Ac6CuAs3H6Br4 in P2/m
functional: ML-r²SCAN shifted to the HSE06 gap
optical birefringence at 589 nm: 0.21

B1 Cl1 H14 Mg13 N4 O4 in #2
functional: ML-r²SCAN+rVV10 shifted to the HSE06 gap
optical birefringence at 589 nm: 0.03

Ca3 Cu2 Fe1 Nb2 O14 V1 in #2
functional: ML-r²SCAN+U shifted to the HSE06 gap
optical birefringence at 589 nm: 0.15

Ag2 Ni2 O4 Sr1 in #12
functional: ML-r²SCAN+rVV10 shifted to the HSE06 gap
optical birefringence at 589 nm: 0.3

Cl6 Pt1 Ti1 in #98
functional: ML-r²SCAN+U+rVV10 shifted to the HSE06 gap
optical birefringence at 589 nm: 0.3

Ba2 Ca1 O6 Re1 in #2
functional: ML-r²SCAN shifted to the HSE06 gap
optical birefringence at 589 nm: 0.4

Cl12 Fr3 Ho2 Rh1 in #3
functional: ML-r²SCAN shifted to the HSE06 gap
optical birefringence at 589 nm: 0.017

Fr2Mn3Se4 in Ibam
functional: ML-r²SCAN+rVV10 shifted to the HSE06 gap
optical birefringence at 589 nm: 0.09

Ba2 Mn6 O13 in #12
functional: ML-r²SCAN+U shifted to the HSE06 gap
optical birefringence at 589 nm: 0.4

Cd1 Cl12 Cs4 Sc2 in #166
functional: ML-r²SCAN shifted to the HSE06 gap + spin-orbit coupling
optical birefringence at 589 nm: 0.007

Ac1 Ce1 K2 Se4 in #10
functional: ML-r²SCAN+rVV10 shifted to the HSE06 gap
optical birefringence at 589 nm: 0.11

Au1 K5 Se12 in #4
functional: ML-r²SCAN+rVV10 shifted to the HSE06 gap
optical birefringence at 589 nm: 0.9